Estimated by a model fitted to DFT

compound, functional, remark, work of separation [J/m²]
orthorhombic BiVO4(010)/tetragonal NiSi3P4(102) interface, estimated r²SCAN+rVV10, -, 0.8
tetragonal HfH2(101)/rhombohedral RbLaO2(0001) interface, estimated r²SCAN+rVV10, this method failed a lab check: work of separation, 0.2
hexagonal Al5C3N(0001)/cubic ThO2(111) interface, estimated r²SCAN+rVV10, -, 0.8
cubic ScPt(110)/face-centered cubic Pt(110) interface, estimated r²SCAN+rVV10, -, 4.3
cubic FeRh(100)/tetragonal Cu2ZnGeS4(001) interface, estimated r²SCAN+rVV10, this method failed a lab check: work of separation, 2.6
hexagonal Nb3Se4(10-10)/ferroelectric orthorhombic HfO2(110) interface, estimated r²SCAN+rVV10, this method failed a lab check: work of separation, 1.7
hexagonal Dy(10-10)/hexagonal NiSb(0001) interface, estimated r²SCAN+rVV10, -, 3.4
tetragonal Fe2B(101)/trigonal BeF2(10-10) interface, estimated r²SCAN+rVV10, this method failed a lab check: work of separation, 0.7
Pb(001) on GaN(10−10) (wurtzite structure), estimated r²SCAN+rVV10, this method failed its lab check, 0.9
cubic AcH2(111)/cubic Rb2PbCl6(110) interface, estimated r²SCAN+rVV10, this method failed a lab check: work of separation, 2.7
C2/c LuNbO4(010) on P-3m1 Cs2PtC2(11-20), estimated r²SCAN+rVV10, -, 0.7
cubic MgAg(110)/orthorhombic perovskite SrRuO3(100) interface, estimated r²SCAN+rVV10, -, 2.3